These calculated values have been blurred a little, so none is exact

[approximate HSE06] zinc-blende GaAs, B_Ga-S_As pair: charge-neutral pair binding energy = 0.03 eV